Properties predicted by machine learning for real and hypothetical materials (not first-principles results).

Crystal	Space group	Theory	Density of states at the Fermi level with spin-orbit coupling [per eV per atom]
CoFeSb	#216	ML-r2SCAN	0.40